Estimates, from a fitted model

Columns: ML-estimated energy gap [electron volts]; ML-estimated formation energy [eV/at.]; ML-estimated volume per atom [Å³]; ML-estimated thermal conductivity λ [W/(m K)]
Sr2HoGaS5: 3.13 -2.0 23.7 1.2
BiSCl0.89I0.11: 1.82 -0.67 26.0 0.79
Ga1.2Sb0.8Te0.15: 0.67 -0.23 27.4 4.9
Te0.09Se0.91: 1.67 0.01 27.5 1.0
Cd0.03Cu2SiHg0.97Te4: 0.86 -0.18 27.3 1.4
Ag0.7H0.3NO3: 3.56 -0.31 12.25 0.79
Si0.4Ge0.6O2: 6.32 -2.4 12.95 9
cubic Cu7GeSe5Cl [No. 216]: 1.38 -0.30 18.93 0.8
Mg1.92Zn0.08MnO3: 4.43 -2.7 10.05 7.3
Li3NdO3: 5.49 -2.7 10.77 2.9
hexagonal ordered ZnTe0.5S0.5 [No. 186]: 2.53 -0.80 23.7 4.5
GaAs0.07P0.93: 2.17 -0.51 20.4 35
Sr2ZnCu2Se2S2: 2.28 -1.3 20.9 1.2
In0.54Ga0.46P: 1.90 -0.43 22.9 17
AgSb6S9: 1.43 -0.27 24.3 0.9
ZnW0.33Mo0.67O4: 3.47 -2.0 13.22 2.0
NaLiMgCd4P4: 1.28 -0.47 21.1 2.2
Cu2HgO3: 1.30 -0.63 12.43 3.2
Rb3Zr2P5S17.1Se0.9: 2.49 -0.9 26.0 0.9
Zn0.11Fe2.89O4: 1.75 -1.7 10.35 7.1
MgZn2MoO6: 3.19 -2.1 11.05 2.9
NiGe4P4: 0.92 -0.24 18.07 5.4
orthorhombic CsMgBiSe3 [No. 63]: 1.37 -1.0 31.7 0.43
Cd3As0.69P1.31: 0.33 -0.20 23.9 1.8
Hf2Tl2BiSe7: 0.77 -0.9 27.7 0.51
Al3FeS6: 2.20 -1.2 19.92 2.5
H5PbC2SN1.8O4.2Cl: 3.55 -0.78 11.93 0.9
Ba2Fe4Se2.99Te0.01S3: 0.27 -1.1 23.5 1.4
Hf0.1C0.9S2: 3.21 0.02 26.1 3.4
I2O7: 3.11 -0.14 14.39 5.6
VFe0.85Ru0.15Sb: 0.42 -0.24 16.42 9
Sn0.9Ca0.1S: 1.21 -0.65 24.6 0.77